Surrogate-model predictions

{"formula": "ferroelectric orthorhombic HfO2", "case": "N–vacancy complex (N_O–V_Hf)", "xc": "ML-HSE06", "remark": "shallow levels aren't counted", "(0/-) charge transition level above the VBM [eV]": 2.5}
{"formula": "hafnon (HfO4Si)", "case": "Y–C complex (Y_Hf–C_i)", "xc": "ML-predicted HSE06", "remark": "shallow levels aren't counted", "(+/0) charge transition level above the VBM [eV]": 3.23}
{"formula": "rutile (O2Ti)", "case": "Si–Ni complex (Si_Ti–Ni_i)", "xc": "ML-estimated HSE06", "remark": "shallow levels aren't counted", "(+/0) charge transition level above the VBM [eV]": 2.77}
{"formula": "beta-Ga2O3", "sg": "C2/m", "case": "Mo–vacancy complex (Mo_Ga–V_Ga)", "xc": "ML-HSE06", "remark": "shallow levels aren't counted", "(2+/+) charge transition level above the VBM [eV]": 0.95}
{"formula": "α-Al2O3", "sg": "R-3c", "case": "Al on O's site next to P on Al's site", "xc": "estimated HSE06", "remark": "shallow levels aren't counted", "(5+/3+) charge transition level above the VBM [eV]": 2.73}
{"formula": "HfO4Zr", "sg": "Pc", "case": "N–N complex (N_O–N_i), an ordered alloy", "xc": "estimated HSE06", "remark": "shallow levels aren't counted", "(+/0) charge transition level above the VBM [eV]": 2.46}
{"formula": "2H-AlN", "case": "In–O complex (In_Al–O_N)", "xc": "ML-predicted HSE06", "remark": "shallow levels aren't counted", "(+/-) charge transition level above the VBM [eV]": 4.61}
{"formula": "α-quartz O2Si", "sg": "P3221", "case": "As–Li complex (As_Si–Li_i)", "xc": "ML-predicted HSE06", "remark": "shallow levels aren't counted", "(+/0) charge transition level above the VBM [eV]": 2.85}
{"formula": "beta-N4Si3", "case": "Ag–P complex (Ag_Si–P_Si)", "xc": "surrogate HSE06", "remark": "shallow levels aren't counted", "(+/0) charge transition level above the VBM [eV]": 0.46}
{"formula": "monoclinic O2Zr", "sg": "P21/c", "case": "Ba–Co complex (Ba_Zr–Co_i)", "xc": "ML-predicted HSE06", "remark": "shallow levels aren't counted", "(+/0) charge transition level above the VBM [eV]": 1.61}
{"formula": "periclase (MgO)", "case": "Ca–Mg complex (Ca_Mg–Mg_O)", "xc": "ML-HSE06", "remark": "shallow levels aren't counted", "(4+/2+) charge transition level above the VBM [eV]": 2.54}
{"formula": "3C-CSi", "case": "La–N complex (La_C–N_C)", "xc": "ML-predicted HSE06", "remark": "shallow levels aren't counted", "(2+/+) charge transition level above the VBM [eV]": 0.98}
{"formula": "hexagonal GaN", "case": "P–Y complex (P_N–Y_Ga)", "xc": "estimated HSE06", "remark": "shallow levels aren't counted", "(+/0) charge transition level above the VBM [eV]": 0.42}
{"formula": "C", "sg": "Fd-3m", "case": "Ge–Te complex (Ge_C–Te_C)", "xc": "ML-predicted HSE06", "remark": "shallow levels aren't counted", "(+/0) charge transition level above the VBM [eV]": 3.18}
{"formula": "fluorite CaF2", "case": "Li–Mn complex (Li_Ca–Mn_Ca)", "xc": "ML-predicted HSE06", "remark": "shallow levels aren't counted", "(0/-) charge transition level above the VBM [eV]": 3.82}
{"formula": "α-quartz GeO2", "case": "Sn–vacancy complex (Sn_Ge–V_O)", "xc": "surrogate HSE06", "remark": "shallow levels aren't counted", "(2+/0) charge transition level above the VBM [eV]": 2.28}
{"formula": "rutile O2Sn", "case": "Cl–In complex (Cl_O–In_Sn)", "xc": "surrogate HSE06", "remark": "shallow levels aren't counted", "(+/0) charge transition level above the VBM [eV]": 0.56}